Sc4Al2Ga8Ni2Ru (P4/mmm, No. 123) | ML-DFT (r2SCAN) | lowest plasma frequency ω_p: 2.8 eV
La3InGa8Pd2Pt (P4/mmm, No. 123) | ML-DFT (r2SCAN) | lowest plasma frequency ω_p: 2.4 eV
UPd2PtB (P4/mmm) | ML-DFT (r2SCAN) | lowest plasma frequency ω_p: 2.7 eV
HfPtP (Pnma, No. 62) | ML-DFT (r2SCAN) | lowest plasma frequency ω_p: 2.8 eV
ZrMn2B4 (Immm) | ML-DFT (r2SCAN) | lowest plasma frequency ω_p: 3.0 eV
Y2W3Ir (R-3m) | ML-DFT (r2SCAN) | lowest plasma frequency ω_p: 3.7 eV
Zn5Ag18Hg10Pd2Rh (C2/m, No. 12) | ML-DFT (r2SCAN) | lowest plasma frequency ω_p: 5.2 eV
LaY2Mg (P4mm) | ML-DFT (r2SCAN) | lowest plasma frequency ω_p: 1.4 eV